Predictions of a model fitted to DFT for possibly hypothetical materials (not simulated directly).

ML-HSE06 with spin–orbit coupling predicts that AlAs0.875Sb0.125/Al0.25Ga0.75Sb on InAs(001) (remark: this method failed a lab check) has a valence-band offset (first layer minus the second layer) of -0.64 eV.
ML-HSE predicts that the point defect K_i in K2UO2(P2O7) (#59) (remark: further charges may be stable) has a (+/0) CTL above the VBM of 3.36 eV.
ML-r2SCAN+rVV10 gives P2O3 (2L) (remark: this method failed a lab check) a separation energy per unit area of 0.211 J m⁻².
ML-r²SCAN gives CsAlGeO4 (#161) (remark: without LO-TO splitting) a maximum zone-center phonon frequency (no LO-TO splitting) of 991 cm⁻¹.
ML-r2SCAN+rVV10 gives a (10-1)-oriented Li4Cd3Cu2Sn3S12 surface (#4) (from the bulk band edges) a VBM depth below vacuum of 5.53 eV.
ML-r²SCAN gives Mg10Cd5Hg5Se8S12 (#69) a formation enthalpy of -1.02 eV per atom.
ML-r2SCAN+rVV10 with HSE06 band edges gives a magnesium(10-10) (P63/mmc) contact to Ga2AsP(100) (P-4m2) [zincblende (110)] (remark: this method failed a lab check) an n-type SBH of 1.05 eV.
ML-r²SCAN predicts that a-Y-S-Te-Ti (26 at.% S, 24 at.% Te and 23 at.% Ti, balance Y) (remark: a learned potential made the glass) has a static relative permittivity of 19.4.
ML-r2SCAN+rVV10 with HSE06 band edges predicts that a film of palladium(111) on magnesium tungstate (010) (wolframite structure) has an n-type SBH of 1.37 eV.
ML-r²SCAN gives the C–N exchange defect in C4H8N10O6 (#2) (charge: 0) a close anti-site pair energy of 0.61 eV.
ML-r2SCAN on a learned potential's paths gives aluminum vacancy hopping in CaPtAl (#62) (path: the easiest) an activation energy for migration of 1.53 eV.
ML-HSE06 with spin–orbit coupling gives Zn0.4375Cd0.5625Se/In0.25Al0.0625Ga0.6875As on InP(001) (remark: this method failed a lab check) a conduction-band offset (second layer minus the first layer) of -0.06 eV.